Estimated by a model fitted to DFT

* Fm-3m Xe(111) on Fm-3m MnO(100): surrogate r2SCAN+rVV10 work of separation 0.3 J/m²
* fcc gold(111)/β-W(100) interface: surrogate r2SCAN+rVV10 work of separation 4 J/m²
* cubic scandium monoselenide (100)/tetragonal lead titanate (210) interface: surrogate r2SCAN+rVV10 (remark: this method failed a lab check: work of separation) work of separation 1.8 J/m²
* B2 TbMg(100)/orthorhombic SrSn(010) interface: surrogate r2SCAN+rVV10 work of separation 1.2 J/m²
* P42/mnm RuO2(100) on Pnma LaRhO3(100): surrogate r2SCAN+rVV10 (remark: this method failed a lab check: work of separation) work of separation 2.9 J/m²
* trigonal IrGe₄(101̄1)/γ-AgI(100) interface: surrogate r2SCAN+rVV10 (remark: this method failed a lab check: work of separation) work of separation 0.6 J/m²
* tetragonal zirconia(100)/β-Ag₂MoO₄(110) interface: surrogate r2SCAN+rVV10 work of separation 1.4 J/m²
* R-3 Mo3Te4(10-11) on I4/mmm In(001): surrogate r2SCAN+rVV10 work of separation 0.9 J/m²
* anti-Ruddlesden–Popper Ca₄Bi₂O(001)/tetragonal zinc fluoride (100) interface: surrogate r2SCAN+rVV10 work of separation 1.1 J/m²
* cubic TaIr₃(100)/fcc silver(100) interface: surrogate r2SCAN+rVV10 work of separation 3.5 J/m²
* Fd-3m ZrW2(110) on Pm-3m Po(100): surrogate r2SCAN+rVV10 work of separation 2.8 J/m²
* magnesium(0001) on lithium niobate-structured lithium niobate (112̄0): surrogate r2SCAN+rVV10 (remark: this method failed a lab check: a work of adhesion's change between two substrates) work of separation 1.1 J/m²
* monoclinic tantalum diantimonide (001)/hexagonal magnesium(0001) interface: surrogate r2SCAN+rVV10 work of separation 1.8 J/m²
* Pm-3m LaMg(110) on Pm-3m Pd3Sn(111): surrogate r2SCAN+rVV10 work of separation 2.7 J/m²
* fcc gold(110)/rhombohedral RbHoSe₂(0001) interface: surrogate r2SCAN+rVV10 (remark: this method failed a lab check: work of separation) work of separation 0.4 J/m²
* P4/mmm FePd(101) on P-31m SrSb2O6(11-20): surrogate r2SCAN+rVV10 (remark: this method failed a lab check: work of separation) work of separation 2.2 J/m²
* hexagonal cobalt(101̄0)/tetragonal Nb₄N₅(100) interface: surrogate r2SCAN+rVV10 work of separation 2.5 J/m²
* yttrium(0001) on B-terminated aluminium diboride-structured vanadium diboride (0001): surrogate r2SCAN+rVV10 (remark: this method has passed no lab check, and failed one on pairs that react) work of separation 4.7 J/m²
* orthorhombic dimolybdenum carbide (010)/tetragonal molybdenum disilicide (110) interface: surrogate r2SCAN+rVV10 work of separation 4.3 J/m²
* monoclinic lanthanum tantalate (001)/CsCl-type thallium chloride (110) interface: surrogate r2SCAN+rVV10 work of separation 0.9 J/m²
* cubic zirconium nitride (100)/fcc platinum(100) interface: surrogate r2SCAN+rVV10 work of separation 4.3 J/m²
* tungsten(110) on silica(001) (α-cristobalite type): surrogate r2SCAN+rVV10 (remark: this method failed a lab check: a work of adhesion's change between two substrates) work of separation 2.2 J/m²
* zinc-blende zinc telluride (110)/monoclinic Cu₂SiSe₃(010) interface: surrogate r2SCAN+rVV10 work of separation 0.2 J/m²
* trigonal tantalum hemicarbide (0001)/monoclinic Pt₃Si(110) interface: surrogate r2SCAN+rVV10 work of separation 5.6 J/m²
* rutile ruthenium dioxide (100)/body-centered tetragonal indium(110) interface: surrogate r2SCAN+rVV10 work of separation 1.8 J/m²
* bcc molybdenum(100)/zircon-type gadolinium vanadate (100) interface: surrogate r2SCAN+rVV10 (remark: this method failed a lab check: work of separation) work of separation 1.9 J/m²
* monoclinic cobalt monogermanide (100)/orthorhombic cobalt digermanide (111) interface: surrogate r2SCAN+rVV10 work of separation 2.4 J/m²
* tetragonal zirconium trialuminide (101)/hexagonal titanium(0001) interface: surrogate r2SCAN+rVV10 work of separation 3.8 J/m²
* Fm-3m ThO2(110) on P63/mmc K3As(0001): surrogate r2SCAN+rVV10 work of separation 0.6 J/m²
* cubic LaNi₂(111)/hexagonal zinc(0001) interface: surrogate r2SCAN+rVV10 work of separation 2.3 J/m²
* rhombohedral nickel carbide (011̄2)/hexagonal PtSn(101̄0) interface: surrogate r2SCAN+rVV10 work of separation 3 J/m²
* cubic Sr₃SnO(110)/tetragonal Nb₅Te₄(100) interface: surrogate r2SCAN+rVV10 work of separation 0.5 J/m²